Formula & Symmetry & System & Theory & Remark & Result \\
\hline
MnAc$_{2}$O$_{2}$Se$_{2}$(1 0 0) slab & #115 & from the bulk band edges & ML-r2SCAN meta-GGA & - & ionization energy 4.34 eV \\
non-crystalline IGZO (In:Zn:Ga = 60:32:8) & - & - & ML-r2SCAN meta-GGA & a learned potential made the glass & static dielectric constant 14.9 \\
K$_{5}$FCl$_{4}$ & #139 & - & ML-r2SCAN+rVV10 & - & mean electron mass 0.49 m_e \\
Zn$_{4}$Sb$_{2}$Te$_{3}$ & #109 & - & ML-r2SCAN+rVV10 & - & predicted band gap 0.81 eV \\
LaIr$_{2}$ in contact with BAs(110) & - & - & ML-r2SCAN meta-GGA & - & interface energy 0.56 J/m² \\
Be in contact with β-Ga$_{2}$O$_{3}$($\bar{2}$01) & - & - & ML-r2SCAN with HSE06 band edges & this method failed a lab check & electron barrier -0.50 eV \\
Na$_{3}$LaMn$_{3}$O$_{15}$As$_{3}$ & #176 & - & ML-HSE06 hybrid DFT & - & predicted band gap 3.03 eV \\
In$_{4}$BaSe$_{7}$ & #31 & temperature: 300 & ML-r2SCAN meta-GGA & - & mean lattice thermal conductivity with one isotope of each element at 300 K by the Boltzmann equation in r2SCAN 0.38 W/(m K) \\